Estimates, from a fitted model

For each compound: ML-estimated refraction index; ML-estimated melting temperature T_m [K]; ML-estimated elastic modulus [GPa]; ML-estimated formation enthalpy [eV/atom]
rubidium sodium scandium iodide Rb2NaScI6 1.9 853 17 -1.57
Sm0.04Dy1.96O3 1.9 2587 170 -3.87
F2 1.4 78.0 9 -0.22
Mg6C3S3N7 1.9 1331 72 -0.90
Sm3N5O12 1.8 916 58 -1.53
PtLiBrO4 [Pnma] 2.1 881 63 -0.79
KCl0.9Br0.1 1.5 989 23 -2.25
Sn0.8Si0.2O2 2.0 1843 260 -2.16
rubidium sodium titanium fluoride Rb2NaTiF6 1.4 1137 58 -3.37
La4.94O17.05Ti5Y0.06 2.3 1954 200 -3.64
BaZnC2O6 1.7 1205 77 -2.12
Fe1.05Mn0.01Ge0.576Si0.384H6O6 [P42/n] 1.7 729 77 -1.40
barium gallium platinum oxide Ba3Ga2Pt3O12 2.2 1657 120 -1.89
Sb2SiSe4 4.4 891 44 -0.33
Al6MoO12 1.9 1845 240 -3.09
potassium chromium copper oxide K2Cr3Cu2O12 2.0 950 41 -1.66